CsRb3Cu2P2 [Pm] by ML-r2SCAN+rVV10 shifted to the HSE06 gap -> predicted onset above band gap 0.317 eV
FeSc [Cmme] by ML-r2SCAN -> elastic constant (C12) 52 GPa
Al₂SnZn₂ [P6₃/mmc] by ML-r2SCAN -> wavelength (dip in reflectance) 598 nm
Ga₁₅Al₁₅Y₄Ba₆Ge₁₀ [P4mm] by ML-r2SCAN -> width of hyperbolic range 0.037 eV
Al5Pd6Ni [Immm] by ML-r2SCAN -> rms Fermi velocity 6.22 ×10⁵ m/s
LaPt4Cu [P-6m2] by ML-r2SCAN -> Debye temperature 272 K
Ag₂V₂Ti₃Sm₂O₁₅ [Pnma] by ML-r2SCAN with spin–orbit coupling (remark: 4f levels left out) -> r2SCAN gap with the coupling 1.99 eV
Sc₃Mg₁₃Hf₂N₄ [P1̄] by ML-r2SCAN -> cohesive energy 3.67 eV/atom
In2Ag2SeS3 [P-1] by ML-HSE06 -> reflectance below the gap 0.182
AlNi₆Zn [P4/mmm] by ML-r2SCAN -> resistivity times mean free path along best axis 10.0 ×10⁻¹⁶ Ω m²
ZnTl₂SeS [I4̄3d] by ML-r2SCAN, of the electrons alone, at long wavelengths -> birefringence 0.031
ZnTe/Hg₀.₅Mg₀.₅S₀.₂₅Te₀.₇₅ interface, pseudomorphic on MgSe₀.₃₁₂₅Te₀.₆₈₇₅(110) by ML-HSE06 with spin–orbit coupling -> predicted first layer's gap 1.43 eV